{"compound": "ZnSc₂HfO₆", "space_group": "#146", "method": "ML-r²SCAN", "ionic dielectric constant": 16.9}
{"compound": "CH₃O₃PPb", "space_group": "#148", "method": "ML-r²SCAN", "ionic dielectric constant": 5.4}
{"compound": "CaZnSe₂", "space_group": "#26", "method": "ML-r²SCAN and r²SCAN+rVV10", "ionic dielectric constant": 5.0}
{"compound": "Li₃Mg₄TiN₅", "space_group": "#105", "method": "ML-r²SCAN", "ionic dielectric constant": 8.4}
{"compound": "Dy12Bi4S11O22", "space_group": "Amm2", "method": "ML-r²SCAN", "ionic dielectric constant": 16.4}
{"compound": "Pb₂GdAl₃O₈", "space_group": "#224", "method": "ML-r²SCAN and HSE06", "ionic dielectric constant": 12.4}
{"compound": "CsLaS₂", "space_group": "#166", "method": "ML-r²SCAN+rVV10 and HSE06", "ionic dielectric constant": 7.6}
{"compound": "SrYSn(AsO₄)₃", "space_group": "#148", "method": "ML-r²SCAN+U and HSE06", "ionic dielectric constant": 8.4}
{"compound": "MgYBi3O7", "space_group": "P21", "method": "ML-r²SCAN", "ionic dielectric constant": 19.0}
{"compound": "Ca3La8AgBi4O24", "space_group": "C2", "method": "ML-PBEsol+U", "ionic dielectric constant": 19.3}
{"compound": "AlOF", "space_group": "#59", "method": "ML-r²SCAN and r²SCAN+rVV10", "ionic dielectric constant": 3.82}
{"compound": "ordered ZnGeAs₀.₅P₁.₅", "space_group": "#5", "method": "ML-r²SCAN", "ionic dielectric constant": 1.67}
{"compound": "Sr₆TiO₈", "space_group": "#148", "method": "ML-r²SCAN", "ionic dielectric constant": 16.6}
{"compound": "Ag₄₈PbS₂₃", "space_group": "#38", "method": "ML-r²SCAN", "ionic dielectric constant": 6.1}
{"compound": "CoSeCl", "space_group": "#10", "method": "ML-r²SCAN and HSE06", "ionic dielectric constant": 1.78}
{"compound": "Fe₄Ni₂MoO₁₁", "space_group": "#12", "method": "ML-r²SCAN+U and HSE06", "ionic dielectric constant": 11.5}
{"compound": "AuV₂O₄F₂", "space_group": "#62", "method": "ML-r²SCAN+U and HSE06", "ionic dielectric constant": 6.6}
{"compound": "K₂PtSe₂", "space_group": "#71", "method": "ML-r²SCAN and r²SCAN+rVV10", "ionic dielectric constant": 2.96}
{"compound": "Gd₂MgThO₆", "space_group": "#36", "method": "ML-r²SCAN", "ionic dielectric constant": 15.2}
{"compound": "Zn₂Pt₃O₈", "space_group": "#2", "method": "ML-r²SCAN", "ionic dielectric constant": 4.09}
{"compound": "Li₂CdGeO₄", "space_group": "#31", "method": "ML-r²SCAN", "ionic dielectric constant": 4.09}
{"compound": "MgV₆Ni₂O₁₈", "space_group": "#176", "method": "ML-r²SCAN", "ionic dielectric constant": 4.51}
{"compound": "Zn2InGa3Cu2S8", "space_group": "P-1", "method": "ML-r²SCAN", "ionic dielectric constant": 4.44}
{"compound": "RbN₃", "space_group": "#140", "method": "ML-r²SCAN", "ionic dielectric constant": 3.08}